# Neural-network predictions for real and hypothetical materials

ML-r2SCAN+rVV10 run on amorphous Sn17Se83 (remark: a learned potential made the glass) finished: energy of formation = -0.1 eV/atom
ML-r2SCAN+rVV10 run on a-Si0.83P0.13Al0.04O2.045 (remark: a learned potential made the glass) finished: energy of formation = -2.9 eV/atom
ML-r2SCAN+rVV10 run on amorphous Si54Y34Ca12 oxynitride with 53% N (remark: a learned potential made the glass) finished: energy of formation = -2.3 eV/atom
ML-r2SCAN+rVV10 run on amorphous Si33H26N23C18 at 2.171 g/cm³ (remark: a learned potential made the glass) finished: energy of formation = -0.4 eV/atom
ML-r2SCAN+rVV10 run on amorphous Si40Co30Na30 oxide (remark: a learned potential made the glass) finished: energy of formation = -2.5 eV/atom
ML-r2SCAN+rVV10 run on a-Si–C–N–H (18 at.% Si, 56 at.% C, 5 at.% N and 21 at.% H, density 3.102 g/cm³) (remark: a learned potential made the glass) finished: energy of formation = 0.3 eV/atom
ML-r2SCAN+rVV10 run on a-Ge0.2As0.45Te0.35 (remark: a learned potential made the glass) finished: energy of formation = 0.1 eV/atom
ML-r2SCAN+rVV10 run on amorphous In46Ga30Zn24 oxide (remark: a learned potential made the glass) finished: energy of formation = -1.8 eV/atom
ML-r2SCAN+rVV10 run on a-Ta0.62Hf0.21Zr0.11Si0.06O2.31 (remark: a learned potential made the glass) finished: energy of formation = -3.2 eV/atom
ML-r2SCAN+rVV10 run on a-Si0.36Zr0.35B0.29O1.855 (remark: a learned potential made the glass) finished: energy of formation = -3.1 eV/atom
ML-r2SCAN+rVV10 run on a-Ti0.18Sb0.57Te0.09S0.16 (remark: a learned potential made the glass) finished: energy of formation = -0.2 eV/atom
ML-r2SCAN+rVV10 run on amorphous Si79La16Ta5 oxide (remark: a learned potential made the glass) finished: energy of formation = -3.1 eV/atom